None of the values below was calculated or measured; each is a machine-learned estimate of what the named method would yield. Some random noise has been added.

Using ML-estimated HSE, we find that the binding energy (neutral pair relative to its separate neutral parts, positive if bound) for substitutional Ni on the Mo site with an added B atom on top of the layer as its nearest neighbour in molybdenum diselenide monolayer is about 3.0 eV.
This section concerns Bi on O's site next to N on O's site in rutile TiO2 (P42/mnm), whose binding energy Eb (positive if bound) for neutral defects in ML-estimated HSE is about 2.4 eV.
ML-estimated HSE Eb (neutral pair from neutral constituents, energy cost of separating the pair) for a complex of the La vacancy and P substituting for La in hexagonal La₂O₃: 4.2 eV.
What does ML-estimated HSE give for the pairing energy for neutral pair from neutral constituents (positive if bound) of a Cu interstitial complexed with an In-for-Zn substitution in zinc telluride (F-43m)? 0.6 eV.
For Y on Sn's site next to interstitial Zr in alpha-SnO (P4/nmm), the ML-estimated HSE E_bind (positive if bound) for neutral pair from neutral constituents is about 0.51 eV.
If ML-estimated HSE is used for a nearest-neighbor Hfᵢ–Cu_Si pair in zircon (ZrSiO₄), the resulting binding energy (positive if they attract) (between neutral defects) is 9.8 eV.
